Approximate values from a learned model:

formula, method, remark, conduction band step from the first layer to the second layer [eV]
"In0.1875Ga0.8125As0.625Sb0.375/AlGaSb (Al content 62.5%) heterojunction, coherently strained to (001)-oriented GaSb", ML-HSE06 + spin-orbit coupling, this method failed a lab check, 1.1
"Zn0.3125Cd0.6875S0.25Se0.5625Te0.1875/InGaAs (In content 56.25%) heterojunction, coherently strained to (110)-oriented InP", ML-HSE06 + spin-orbit coupling, this method failed a lab check, -0.2